Machine-learning estimates, not calculations

β-Si3N4 (P63/m), vanadium hopping between interstitial positions, charge state +1 / estimated r²SCAN / migration barrier: 0.65 eV
4H-SiC, nearest-neighbor Zn(C)–B(C) pair / ML-estimated HSE06 / binding energy (positive if they attract) (Fermi level at the conduction band's bottom): -0.89 eV
hexagonal La2O3 (P-3m1), C on O's site next to W on La's site / surrogate HSE06 (remark: shallow levels aren't counted) / transition level above valence band (-1/-3): 4.73 eV
polar orthorhombic HfO2 (Pca21), diffusion of Hf-site P via Hf vacancies, charge state -3 / ML-HSE06 / migration barrier: 3.45 eV
Si, nearest-neighbor Cu(i)–Ag(Si) pair / ML-HSE06 / binding energy (positive if they attract) (between neutral defects): 1.23 eV
rhombohedral LaAlO3 (R-3c), Sn on Al's site next to interstitial Fe / ML-predicted HSE06 / binding energy (positive if they attract) (Sn_Al(+1) + Fe_i(+2) → Sn_Al–Fe_i(+3)): -0.25 eV
alpha-Al2O3 (R-3c), nearest-neighbor C(i)–Cl(O) pair / estimated HSE06 (remark: shallow levels aren't counted) / transition level above valence band (+3/+2): 2.14 eV
bixbyite Y2O3 (Ia-3), F hopping between interstitial positions, charge state +1 / ML-estimated HSE06 / migration barrier: 2.44 eV